These calculated values have been blurred a little, so none is exact

Compound, Symmetry, System, Theory, Remark, Result
α-quartz SiO2, -, first-neighbour pair formed by the Ga-on-Si substitution and the Ge_Si substitutional defect, approximate HSE06, -, 0/-1 thermodynamic level below the CBM 6.58 eV
wurtzite GaN, P63mc, "complex of an As_N substitution and an extra, interstitial H atom", approximate HSE06, -, charge transition level (+1/-1) below the conduction band minimum 0.75 eV
zinc-blende ZnTe, -, Te vacancy paired with a Te vacancy, approximate HSE06, v_Te–v_Te can rearrange into a lower defect, transition level below conduction band (+2/0) 1.01 eV
4H-SiC, -, nearest-neighbour pair of C at an interstitial site and the Si_C substitutional defect, approximate HSE06, Si_C–C_i(+2) has rearranged away from the named sites, +2/0 level below the conduction band minimum 0.78 eV
"SiGe, ordered as zinc blende (the real alloy is random)", -, B substituting for Ge paired with a missing Si atom, approximate HSE06, -, -1/-2 thermodynamic level below the CBM 0.24 eV
"Hf0.5Zr0.5O2 in hafnia's polar orthorhombic form, with Hf and Zr in alternate (001) planes", -, nearest-neighbour configuration of Ta occupying one Hf site and Ga at a site normally held by Hf, approximate HSE06, some electrons of Ga_Hf–Ta_Hf(-4) may be the host's own; the host may rearrange around Ga_Hf–Ta_Hf(-4), energy of the -2/-4 transition below the conduction band bottom 0.8 eV
c-Si, -, nearest-neighbor pair of Sn on the Si site and an In atom occupying a Si site, approximate HSE06, -, transition level below conduction band (0/-1) 0.54 eV
InGaZnO4, P2/m, "Al occupying one Zn site immediately neighbouring an interstitial F atom, an ordered alloy", approximate HSE06, the host may rearrange around Al_Zn–F_i(+1), depth of the +1/0 level below the CBM 2.66 eV
zinc-blende GaAs, F-43m, "complex of a vacant Ga site and an extra, interstitial H atom", approximate HSE06, v_Ga–H_i can rearrange into a lower defect, 0/-1 level below the conduction band minimum 1.14 eV
monoclinic HfO2, P21/c, nearest-neighbor pair of a Cu_i interstitial and C at an O site, approximate HSE06, the host may rearrange around C_O–Cu_i(+4); a level of C_O–Cu_i may be missing, +4/0 level below the conduction band minimum 3.01 eV
2H-WSe2, P63/mmc, Cl on Se's site next to Cl on Se's site, approximate HSE06, Cl_Se–Cl_Se(+2) has its parts in two layers, charge transition level (+2/0) below the conduction band minimum 0.51 eV
beta-Ga2O3, -, Si-on-Ga substitution in the first coordination shell of the Ge_Ga substitutional defect, approximate HSE06, at or just beyond a band edge in HSE06, E_C − ε(+2/0) 0.06 eV
cuprite Cu2O, -, Cl_O substitutional defect as a nearest neighbour of the H interstitial, approximate HSE06, -, depth of the -1/-2 level below the CBM 0.33 eV